A machine-learned model estimated all of the following values to approximate the stated functional; they are not calculations or measurements. Some random noise has been added.

In the case of interstitial Mo at the interface between SrO and SiGe (001) (remark: an idealized interface; a learned potential made the glass), the segregation energy (energy change on moving the dopant from inside the semiconductor to its most stable interface site) from ML-estimated DFT (r2SCAN) is -0.29 eV.
Estimated binding energy (positive if they attract) (between neutral defects) for a Mn–Na defect pair (Mn_Si–Na_i) in zinc-blende SiGe (an ordered alloy) (ML-estimated hybrid DFT (HSE06)): 1.60 eV.
With the ML-estimated DFT (r2SCAN) functional, the relaxed work of separation for the Au (111)/O-terminated PdCoO2 (0001) (delafossite structure) stack with C impurities at 1.0e15 cm⁻² between the layers (remark: not checked against measurements) works out to 0.6 J m⁻².
For one vanadium atom in an interstitial position at the junction of Yb (fcc) and SiGe (110) (remark: an idealized interface), ML-estimated DFT (r2SCAN) gives the segregation energy (dopant energy at the best interface site minus that inside the semiconductor) as about -1.4 eV.
Result for Bi on Ge's site next to interstitial Ti in diamond-cubic Ge (Fd-3m), ML-estimated hybrid DFT (HSE06) level, binding energy (positive if they attract) (between neutral defects): 0.29 eV.
In the case of one Mg atom in place of a host Ge atom where ScB2 meets Ge (001) (remark: an idealized interface), the interfacial segregation energy (energy at the preferred interface site, taking the semiconductor interior as zero) from ML-estimated DFT (r2SCAN) is -1.56 eV.
For reference, the ML-estimated hybrid DFT (HSE06) E_bind (neutral defects, energy cost of separating the pair) for a defect pair of Ru at an interstitial site and a Te dopant on an O site in anatase TiO2 is about 0.8 eV.
For the Cr_i defect at the interface between Sb (arsenic type) and SiGe (001) (remark: an idealized interface), we find the ML-estimated DFT (r2SCAN) bulk-to-interface segregation energy to be -0.5 eV.
Using ML-estimated DFT (r2SCAN), we find that the relaxed film-substrate work of separation for Be (0001) on YB2 (10-11) (aluminium diboride structure) with 6.3 atoms/nm² of H between them (remark: not checked against measurements) is 0.79 J m⁻².
The ML-estimated r²SCAN+rVV10 value of the work of separation (relaxed, with the impurity staying on whichever surface gives the lower energy) for In (101)/Al2O3 (100) (β-gallia structure) with O at 0.43 monolayer coverage between film and substrate (remark: this method failed a lab check: a work of adhesion's change between two substrates) is about 0.67 J m⁻².
ML-estimated hybrid DFT (HSE06) binding energy (neutral defects, > 0 is attractive) for the antimony-zirconium pair (Sb(Si)–Zr(i)) in zinc-blende Si0.5Ge0.5 (F-43m, cubic, ordered alloy phase): 0.7 eV.
In the case of Si occupying one Ge site at the Y3Si5 (AlB2 type with ordered vacancies)/Ge (111) interface (remark: an idealized interface), the dopant segregation energy (positive if the dopant prefers the semiconductor interior to every interface site) from ML-estimated DFT (r2SCAN) is 0.1 eV.
ML-estimated hybrid DFT (HSE06) puts the E$_{b}$ (isolated defects minus complex) for neutral pair from neutral constituents for the H–Ca complex (H$_{O}$–Ca$_{Al}$) in alpha-Al$_{2}$O$_{3}$ (R$\bar{3}$c, No. 167) at about 1.5 eV.
Result for Sc on the Cd site complexed with S on the Te site (ScCd–STe) in CdTe, ML-estimated hybrid DFT (HSE06) level, pairing energy (neutral pair from neutral constituents, positive = bound): 0.8 eV.
In the case of the complex formed by an interstitial Li atom and an Al monovacancy (Liᵢ–V_{Al}) in rhombohedral perovskite lanthanum aluminate, the pair binding energy for neutral defects (isolated defects minus complex) from ML-estimated hybrid DFT (HSE06) is about 7.21 eV.
Modelling Cu (111) on MoO2 (-101) (tugarinovite structure) with 7.4e14 atoms/cm² of F where the two meet (remark: not checked against measurements) with ML-estimated DFT (r2SCAN), one finds that the relaxed separation work is 1.3 J m⁻².
Property: relaxed adhesion energy (work per area to split the interface, minimized over which surface keeps the impurity); system: the Co (0001)/TaN-terminated Ta2N (-12-11) (ε-Fe2N structure) stack with H at 2/3 monolayer coverage between the layers (remark: not checked against measurements); ML-estimated DFT (r2SCAN) value: 3.2 J m⁻².
For an overlayer of Ag (001) on MgF2 (100) (rutile structure) with 1/3 ML of O at the buried interface (remark: not checked against measurements), the relaxed separation work (lower of the values for leaving the impurity on the film or on the substrate) at the ML-estimated DFT (r2SCAN) level of theory is 0.5 J m⁻².
